Machine-learning estimates, not calculations

formula, space group, system, method, remark, result
tetragonal SrTiO3, I4/mcm, single Sr vacancy with Sn substituting for Sr as its nearest neighbour, ML-estimated HSE06, shallow levels aren't counted, transition level above valence band (0/-2) 2.72 eV
α-Al2O3, -, 1NN complex of Li at a site normally held by Al with Li occupying one Al site, estimated HSE06, -, binding energy for Li_Al(+1) + Li_Al(+1) → Li_Al–Li_Al(+2) 0.8 eV
polar orthorhombic HfO2, -, Si on the Hf sublattice in the first coordination shell of the Fe-on-Hf substitution, estimated HSE06, -, fixed-charge binding energy (q = -4) -0.23 eV
α-quartz SiO2, -, single Cu atom replacing Si as a nearest neighbour of an empty O lattice site, ML-estimated HSE06, -, binding energy with the Fermi level at the conduction band's bottom 1.3 eV
w-AlN, -, Sc atom occupying an Al site next to interstitial C, ML-HSE06, shallow levels aren't counted, transition level above valence band (+2/+1) 1.6 eV
rutile GeO2, -, +3 state of I on O moving with a neighbouring V_O, estimated HSE06, -, migration enthalpy 2.81 eV
wurtzite GaN, -, Zr substituting for Ga paired with one Co atom in an interstitial position at nearest-neighbour distance, ML-predicted HSE06, shallow levels aren't counted, +1/0 thermodynamic level (from VBM) 3.09 eV
cubic diamond (C), -, C atom at an interstitial site next to a Fe_i interstitial, ML-predicted HSE06, -, binding energy evaluated at the valence band's top 2 eV
TiO2, -, "Y_Ti-V_Ti pair in the -5 charge state, rutile", estimated r2SCAN, -, diffusion barrier 2 eV
zinc-blende BAs, -, substitutional beryllium on the boron sublattice next to a fluorine interstitial, estimated HSE06, -, binding energy of the 0 complex 1.06 eV
monoclinic ZrO2, -, complex of a Sc_Zr substitution and Zr substituting for O, estimated HSE06, shallow levels aren't counted, +1/0 ionization level above the VBM 3.86 eV
HfZrO4, Pc, "nearest-neighbor pair of an extra, interstitial Li atom and In in place of one Hf atom, an ordered alloy", estimated HSE06, -, binding energy associated with In_Hf(0) + Li_i(+1) → In_Hf–Li_i(+1) 0.21 eV